Output of a DFT surrogate for known or invented materials (not first-principles results).

We ran ML-r²SCAN+rVV10 with HSE06 band edges on SiO2 (101) [P4_12_12] with a KLaO2 (0001) overlayer, fit 4 and found that its VBO (KLaO2 − SiO2) is 4.77 eV.
We ran ML-r²SCAN+rVV10 with HSE06 band edges on cubic ZnS (110) with a cubic PbTiO3 (100) overlayer and found that its VBO (PbTiO3 − ZnS) is -0.42 eV.
When ZrCoBi (100) with a RbCl (110) overlayer, fit 2 is calculated with ML-r²SCAN+rVV10 with HSE06 band edges, the VBO (RbCl − ZrCoBi) is -4.89 eV.
We ran ML-r²SCAN+rVV10 with HSE06 band edges on SrCaGe (001) with a NaF (100) overlayer and found that its VBO (NaF − SrCaGe) is -6.87 eV.
We ran ML-r²SCAN+rVV10 with HSE06 band edges on F-43m CdSe(111)A on R-3m Sr3V2O8(0001) and found that its VBO (CdSe − Sr3V2O8) is 2.23 eV.
When InS (010) with a MgMoN2 (0001) overlayer is calculated with ML-r²SCAN+rVV10 with HSE06 band edges, the VBO (MgMoN2 − InS) is 1.58 eV.
We ran ML-r²SCAN+rVV10 with HSE06 band edges on R-3 MgTiO3(01-12) on Pnma CaSnO3(001) and found that its VBO (MgTiO3 − CaSnO3) is -0.04 eV.
We ran ML-r²SCAN+rVV10 with HSE06 band edges on MgAl2Se4 (0001) with a BaAu2P4 (001) overlayer and found that its VBO (BaAu2P4 − MgAl2Se4) is 0.45 eV.
When rhombohedral LaAlO3 (0001) with a LaSb5O12 (10-14) overlayer is calculated with ML-r²SCAN+rVV10 with HSE06 band edges, the VBO (LaSb5O12 − LaAlO3) is -0.36 eV.
We ran ML-r²SCAN+rVV10 with HSE06 band edges on FeAs2 (010) with a MgTiO3 (01-12) overlayer and found that its VBO (MgTiO3 − FeAs2) is -2.78 eV.
We ran ML-r²SCAN+rVV10 with HSE06 band edges on HfS2 (0001) with a TlSbTe2 (0001) overlayer and found that its VBO (TlSbTe2 − HfS2) is 1.70 eV.
When AgScSe2 (10-10) with a NbBO4 (110) overlayer is calculated with ML-r²SCAN+rVV10 with HSE06 band edges, the VBO (NbBO4 − AgScSe2) is -3.44 eV.
We ran ML-r²SCAN+rVV10 with HSE06 band edges on HgCdO2 (100) with a TeO3 (01-12) overlayer and found that its VBO (TeO3 − HgCdO2) is -2.06 eV.
We ran ML-r²SCAN+rVV10 with HSE06 band edges on R3m BaTiO3(11-20) on P-3m1 Ge2As2Te5(0001) and found that its VBO (BaTiO3 − Ge2As2Te5) is -2.34 eV.
When HfO2 (001) [Pbca] with a LiCl (100) overlayer is calculated with ML-r²SCAN+rVV10 with HSE06 band edges, the VBO (LiCl − HfO2) is -0.07 eV.
We ran ML-r²SCAN+rVV10 with HSE06 band edges on Pca21 Bi2MoO6(120) on I-42m Cu2WS4(001) and found that its VBO (Bi2MoO6 − Cu2WS4) is -0.66 eV.
We ran ML-r²SCAN+rVV10 with HSE06 band edges on AlF3 (01-12) with a Li2O (111) overlayer and found that its VBO (Li2O − AlF3) is 6.81 eV.
When GaP (110) with a RuGa2 (010) overlayer is calculated with ML-r²SCAN+rVV10 with HSE06 band edges, the VBO (RuGa2 − GaP) is 1.04 eV.
We ran ML-r²SCAN+rVV10 with HSE06 band edges on Sr2Ta2O7 (010) with a PtF4 (100) overlayer, fit 2 and found that its VBO (PtF4 − Sr2Ta2O7) is -1.31 eV.
We ran ML-r²SCAN+rVV10 with HSE06 band edges on Si (110) with a CuAlS2 (110) overlayer and found that its VBO (CuAlS2 − Si) is -1.22 eV.
We ran ML-r²SCAN+rVV10 with HSE06 band edges on CaCrO4 (101) with a Ge (110) overlayer and found that its VBO (Ge − CaCrO4) is 3.32 eV.
We ran ML-r²SCAN+rVV10 with HSE06 band edges on BaGeO3 (001) with a MnO2 (110) overlayer and found that its VBO (MnO2 − BaGeO3) is 0.24 eV.
We ran ML-r²SCAN+rVV10 with HSE06 band edges on P21/c La2SiO5(010) on Fm-3m HfO2(111) and found that its VBO (La2SiO5 − HfO2) is 0.03 eV.
When AlInAs2 (100) [zincblende (110)] with a Ba2TiSi2O8 (100) overlayer is calculated with ML-r²SCAN+rVV10 with HSE06 band edges, the VBO (Ba2TiSi2O8 − AlInAs2) is -4.05 eV.